# Values estimated by a neural network for known or invented materials (not first-principles results)

With ML-r2SCAN+rVV10, we obtain for MgSrCdAsP (Cmc2₁) an effective mass of a hole (m*_h) of 0.53 m_e.

Calculations on thallous oxide (Tl₂O) (R-3m) with ML-r2SCAN+rVV10 yield an effective mass of a hole (m*_h) of 0.54 m_e.

With ML-r²SCAN, we obtain for the amorphous Al₂O₃/largely disordered AlBa interface (remark: a learned potential made the glass; this method failed a lab check) an effective workfunction Φ_eff of 3.14 eV.

Calculations on the (001) facet of TiFe₂Ni (P4/mmm) with ML-r²SCAN yield an electron work function of 4.34 eV.

Calculations on GaPd₂Ge₂ (I4/mmm) with ML-r²SCAN yield a bulk resistivity at room temperature of 25.7 uOhm cm.

With ML-HSE06 with spin–orbit coupling, we obtain for the interface of Al₀.₈₁₂₅Ga₀.₁₈₇₅P with GaAs₀.₁₂₅P₀.₈₇₅ on a (001) GaAs₀.₁₂₅P₀.₈₇₅ substrate (remark: this method failed a lab check) a valence band offset E_v(Al₀.₈₁₂₅Ga₀.₁₈₇₅P) − E_v(GaAs₀.₁₂₅P₀.₈₇₅) of -0.58 eV.

Calculations on the (014) facet of ZrWC₂ (P2₁/m) with ML-r²SCAN yield a surface energy σ of 1.64 J m-2.

With ML-HSE06, we obtain for CdTa₂S₆ (R32) a predicted bandgap of 0.85 eV.

Calculations on the (210) facet of VNiB (Pnma) with ML-r²SCAN yield a surface energy σ of 2.99 J m-2.

Calculations on a cubic Laves phase PrPt₂(100)/monoclinic La₂Si₂O₇(011) Schottky contact with ML-r2SCAN+rVV10 with HSE06 band edges (remark: this method failed a lab check; 4f levels left out) yield an electron Schottky barrier of 2.47 eV.

With ML-r²SCAN, we obtain for Sc₂IrGa₆ (Cmmm) a predicted bandgap of 0.00 eV.

Calculations on BaSb₂O₈ (C2/m) with ML-r2SCAN+rVV10 yield an electron band mass of 0.70 m_e.

Calculations on barium-site lanthanum in Ba₅SnTe₆ (C2/m) with ML-HSE06 (remark: further charges may be stable) yield an E(+1/0) - E_VBM of 2.27 eV.

Calculations on the interface of In₀.₅₆₂₅Al₀.₄₃₇₅P with In₀.₄₃₇₅Ga₀.₅₆₂₅As on a (001) GaAs substrate with ML-HSE06 with spin–orbit coupling (remark: this method failed a lab check) yield a conduction band offset E_c(In₀.₄₃₇₅Ga₀.₅₆₂₅As) − E_c(In₀.₅₆₂₅Al₀.₄₃₇₅P) of -0.55 eV.

Calculations on amorphous La55Hf23Ti13Nb9 oxide with ML-r2SCAN with HSE06's shift (remark: a learned potential made the glass; this method failed a lab check) yield a predicted E_g (Tauc) of 4.65 eV.

Calculations on amorphous In46Sn29W16Fe9 oxide with ML-r2SCAN with HSE06's shift (remark: a learned potential made the glass; this method failed a lab check) yield a predicted E_g (Tauc) of 3.22 eV.